Properties predicted by machine learning for possibly hypothetical materials.

ML-r²SCAN+rVV10 run on 2L-Pd5InBr2 (remark: this method failed a lab check) finished: W_sep = 0.405 J m-2
ML-r²SCAN+rVV10 run on 2L-Ta2AgF12 (remark: this method failed a lab check) finished: W_sep = 0.259 J m-2
ML-r²SCAN+rVV10 run on 2L-Ca2N (remark: this method failed a lab check) finished: W_sep = 0.504 J m-2
ML-r²SCAN+rVV10 run on bilayer NbO2Cl (remark: this method failed a lab check) finished: W_sep = 0.257 J m-2
ML-r²SCAN+rVV10 run on 2L-TaFeTe4 (remark: this method failed a lab check) finished: W_sep = 0.360 J m-2
ML-r²SCAN+rVV10 run on bilayer SiTi (remark: this method failed a lab check) finished: W_sep = 0.397 J m-2
ML-r²SCAN+rVV10 run on bilayer In2Se3 (remark: this method failed a lab check) finished: W_sep = 0.297 J m-2
ML-r²SCAN+rVV10 run on 2L-AsAgGe2Se6 (remark: this method failed a lab check) finished: W_sep = 0.294 J m-2
ML-r²SCAN+rVV10 run on 2L-GaSiTe (remark: this method failed a lab check) finished: W_sep = 0.255 J m-2
ML-r²SCAN+rVV10 run on 2L-CuC2Te2O6F6 (remark: this method failed a lab check) finished: W_sep = 0.282 J m-2
ML-r²SCAN+rVV10 run on 2L-SiTe2 (remark: this method failed a lab check) finished: W_sep = 0.296 J m-2
ML-r²SCAN+rVV10 run on MgAl2O4 bilayer (space group No. 160) (remark: this method failed a lab check) finished: W_sep = 0.417 J m-2
ML-r²SCAN+rVV10 run on bilayer GaSeS3 (remark: this method failed a lab check) finished: W_sep = 0.269 J m-2
ML-r²SCAN+rVV10 run on 2L-LaS3 (remark: this method failed a lab check) finished: W_sep = 0.303 J m-2
ML-r²SCAN+rVV10 run on 2L-Pd5AlI2 (remark: this method failed a lab check) finished: W_sep = 0.385 J m-2
ML-r²SCAN+rVV10 run on 2L-Co3Pb2Se2 (remark: this method failed a lab check) finished: W_sep = 0.435 J m-2